Learned estimates of DFT results for possibly hypothetical materials (not calculations):

At the ML-r2SCAN+rVV10 level, InK3O3 [#14] shows an average speed of sound of 2.43 km s⁻¹.

At the ML-r2SCAN meta-GGA level, Mg4Au2Y [#11] shows an average speed of sound of 2.07 km s⁻¹.

According to ML-r2SCAN meta-GGA, CoCr2B2 [#71] has an average speed of sound of 5.49 km s⁻¹.

At the ML-r2SCAN meta-GGA level, Tb2SeS2 [#14] shows an average speed of sound of 2.66 km s⁻¹.

According to ML-r2SCAN+rVV10, AlYLa [#129] has an average speed of sound of 2.42 km s⁻¹.

At the ML-r2SCAN meta-GGA level, Pt2PdYSi2 [#164] shows an average speed of sound of 2.63 km s⁻¹.

At the ML-r2SCAN meta-GGA level, SnRh9Ce2 [#166] shows an average speed of sound of 2.52 km s⁻¹.

At the ML-r2SCAN meta-GGA level, Nd12Y8Cu5Te9S6 [I4/m] shows an average speed of sound of 2.69 km s⁻¹.

According to ML-r2SCAN+rVV10, NaPrMg4Si2Te10 [P222] has an average speed of sound of 2.06 km s⁻¹.

According to ML-r2SCAN meta-GGA, PdCo2S4 [#227] has an average speed of sound of 2.71 km s⁻¹.

At the ML-r2SCAN+rVV10 level, Ca4SbNTe [#63] shows an average speed of sound of 3.35 km s⁻¹.

According to ML-r2SCAN meta-GGA, SrPbB2O6 [#148] has an average speed of sound of 3.20 km s⁻¹.

According to ML-r2SCAN meta-GGA, YZr2Si12W3 [#164] has an average speed of sound of 4.82 km s⁻¹.

At the ML-r2SCAN meta-GGA level, Mn3Mo [Fm-3m] shows an average speed of sound of 2.77 km s⁻¹.

At the ML-r2SCAN meta-GGA level, Y4Si2C [I4/mmm] shows an average speed of sound of 3.96 km s⁻¹.

At the ML-r2SCAN meta-GGA level, AgCo2Y2 [#65] shows an average speed of sound of 2.48 km s⁻¹.

At the ML-r2SCAN meta-GGA level, HfDyGe [#62] shows an average speed of sound of 2.59 km s⁻¹.

According to ML-r2SCAN+rVV10, BiLaOTe2 [#129] has an average speed of sound of 1.86 km s⁻¹.

According to ML-r2SCAN meta-GGA, W2CoSr6N8 [#121] has an average speed of sound of 2.84 km s⁻¹.

At the ML-r2SCAN+rVV10 level, BaSrAu [C2/m] shows an average speed of sound of 1.35 km s⁻¹.

According to ML-r2SCAN meta-GGA, PdNb9Mn6Mg2 [#156] has an average speed of sound of 3.17 km s⁻¹.

At the ML-r2SCAN meta-GGA level, Ti4Ge7 [#2] shows an average speed of sound of 3.78 km s⁻¹.

According to ML-r2SCAN+rVV10, RbPbTl2S4 [#15] has an average speed of sound of 1.79 km s⁻¹.

At the ML-r2SCAN+rVV10 level, CrTeS2 [P2/m] shows an average speed of sound of 2.07 km s⁻¹.

According to ML-r2SCAN meta-GGA, Mo6VS8 [#1] has an average speed of sound of 3.03 km s⁻¹.

At the ML-r2SCAN meta-GGA level, Zn3Pd4DyCa2 [#115] shows an average speed of sound of 1.91 km s⁻¹.

According to ML-r2SCAN meta-GGA, Ni18GaAl2Sc15 [#71] has an average speed of sound of 3.32 km s⁻¹.

According to ML-r2SCAN meta-GGA, PdIrY2C [#123] has an average speed of sound of 2.87 km s⁻¹.

At the ML-r2SCAN meta-GGA level, PtV2 [#69] shows an average speed of sound of 3.07 km s⁻¹.

At the ML-r2SCAN meta-GGA level, Au2Pd3Y2 [#12] shows an average speed of sound of 2.15 km s⁻¹.

According to ML-r2SCAN meta-GGA, Ti4Rh2La [#139] has an average speed of sound of 2.73 km s⁻¹.

At the ML-r2SCAN meta-GGA level, AlCoSb2 [#164] shows an average speed of sound of 3.00 km s⁻¹.